Neural-network predictions (not simulated directly).

With ML-r²SCAN with HSE06 band edges, we obtain for hydrogen at an interstitial site in tetragonal zinc orthotitanate (remark: further charges may be stable) a (0/+1) charge transition level above the VBM of 3.59 eV.
Calculations on the (011) surface of SrNa6O4 [Imm2] with ML-r2SCAN meta-GGA yield an E_surf of 0.54 J m⁻².
Calculations on the ZrRuSi/Ga₂AsSb(110) interface with ML-r²SCAN with HSE06 band edges (remark: this method failed a lab check) yield an n-type SBH of 0.04 eV.
Calculations on amorphous Co61Nb21La18 oxide with ML-r²SCAN+rVV10 (remark: a learned potential made the glass) yield a formation energy E_f of -2.49 eV per atom.
With ML-r²SCAN+rVV10, we obtain for Sb4S5Cl2 [Pnma] a shear elastic modulus of 13.3 GPa.
With ML-r²SCAN+rVV10, we obtain for amorphous Ge11Al6Te83 (remark: a learned potential made the glass) a mass density of 5.42 g/cm3.
With ML-r²SCAN+rVV10, we obtain for amorphous Y–La–O–N (31.8 at.% Y, 13.6 at.% La, 27.3 at.% O and 27.3 at.% N) (remark: a learned potential made the glass) a mass density of 5.35 g/cm3.
With ML-r2SCAN meta-GGA, we obtain for NdPtGe2 [Immm] a mean linear CTE at 300 K of 10.6 ppm/K.